* junction between InGaAs (In fraction 0.6875) and AlGaSb (Al fraction 0.625) (substrate: Hg0.4375Mg0.5625Se(110)): ML-HSE06+SOC (remark: this method failed a lab check) valence band lineup (In0.6875Ga0.3125As measured from Al0.625Ga0.375Sb) -0.4 eV